Machine-learning estimates for materials that may not exist (not calculations).

[ML-r²SCAN] hexagonal Co9Si5 (P63/m): phonon band center = 257 cm^-1
[ML-r²SCAN] trigonal Mg4Mn6Be3Cu4P10 (P-3m1): lattice vibrational free energy at 100 K = 43.0 meV/atom
[ML-r2SCAN+rVV10] a-(SiO2)0.693(Lu2O3)0.19(P2O5)0.118 (remark: a learned potential made the glass): mean bond length ⟨d⟩ = 1.849 Å
[ML-r²SCAN] monoclinic NiPt2Ga8 (C2/m): E_form (SOC) = -0.34 eV/atom
[ML-r²SCAN] orthorhombic ZrNbAs (Pnma): E_coh per atom = 5.98 eV/atom
[ML-r²SCAN] Ba4ZnTe2Cl2O8 (P1): lattice vibrational free energy at 100 K = 39.5 meV/atom
[ML-r²SCAN] monoclinic Bi6CaO8(SO4)2 (C2): energy offset of the second conduction band from the first = 0.45 eV
[ML-r2SCAN+SOC] orthorhombic ScVIr2Sb2 (Pmn21): spin-splitting parameter α of the valence band = 0.1092 eV Å
[ML-r²SCAN] tetragonal Sr2AgGa7 (P-4m2) (remark: probably metallic, and in good metals electrons carry most of the heat): glass limit of κ_lat = 0.621 W/(m K)
[ML-r²SCAN] Cs9Cu2H21Au (P4/mbm): effective hole mass parallel to the ab plane = 1.90 mₑ
[ML-r2SCAN+rVV10 shifted to the HSE06 gap] monoclinic YPSe4 (P21/c): index of refraction for c-polarized light (589 nm) = 2.74
[ML-r²SCAN] tetragonal Ca2Pd3Ga4As (P-4m2): lowest plasmon energy = 13.2 eV